Estimates, from a fitted model

For each compound: ML-estimated Poisson coefficient; ML-estimated Debye temperature [K]; ML-estimated modulus of compression [GPa]
La2.79Ho0.21NbO7 0.27 412 110
Ti0.9Zr0.1C0.97 0.18 884 240
Nd2SrGa2O7 0.27 492 150
Ti0.95Ce0.05O2 0.30 663 190
ZrNb2 0.41 201 140
MgCd2N2 0.30 350 110
MgV2 0.30 391 110
Ru0.04Os0.96 0.23 472 400
CrSi0.95Ge0.05Te3 0.24 224 36
ordered W0.5Mo0.5O2 0.31 518 250
GaFe2W 0.30 382 220
EuTiS3 0.27 305 67
tin(IV) chloride (SnCl4) 0.28 135 8
Mn2GaB2 0.20 564 130
TiZrSiN 0.23 586 180
Hg2Te6 0.27 145 26